These calculated values have been blurred a little, so none is exact

m-hafnium(IV) oxide, N substitutional on O complexed with a Mg substitutional on Hf by approximate HSE06 -> binding energy (energy released on pairing) for Mg$_{Hf}$ (q = -2) + N$_{O}$ (q = -1) -> (Mg$_{Hf}$-N$_{O}$) (q = -3) -1.17 eV